# A fitted model's guesses

* Si10 Sn5 Zn4 (P4/mbm): ML-DFT-r2SCAN sound velocity vT (shear mode) 2.9 km/s
* In3VPt2 (Immm): ML-r²SCAN+rVV10 sound velocity vT (shear mode) 2.0 km/s